ML-r2SCAN with HSE06 band edges predicts that ScRu on AlGaN2(10-10) (remark: this method failed a lab check) has an EF − Ev at the interface of 2.50 eV.

ML-r2SCAN with HSE06 band edges predicts that MoNi4 on 3C-SiC(001) (remark: this method failed a lab check) has an EF − Ev at the interface of 1.50 eV.